1. AlP3N6 (P6/mmm): ML-r2SCAN+rVV10 predicted band gap 2.97 eV
2. Al0.5625Ga0.4375Sb/InAs on InAs(110): ML-HSE06 + spin-orbit coupling (remark: this method failed a lab check) hole barrier from the first layer into the second 0.43 eV
3. Ga₀.₁₂₅In₀.₈₇₅As/Al₀.₈₇₅Ga₀.₁₂₅As₀.₃₁₂₅Sb₀.₆₈₇₅ heterojunction grown on InP(110): ML-HSE06 + spin-orbit coupling (remark: this method failed a lab check) electron barrier from the first layer into the second 0.90 eV
4. amorphous (TiO₂)₀.₆₅(SiO₂)₀.₃₅: ML-r2SCAN (remark: a learned potential made the glass) static dielectric constant 13.7